ML estimates for possibly hypothetical materials (not calculations).

[ML-PBE0] AcK2F5 (Cmcm, no. 63): estimated bandgap energy = 8.62 eV
[an ML model of a dielectric-dependent hybrid + spin-orbit coupling] β-Al0.75Ga1.25O3/β-Al0.5In0.25Ga1.25O3 on β-AlIn0.5Ga0.5O3(010) (remark: this method failed a lab check): valence band step from the second layer to the first layer = -0.06 eV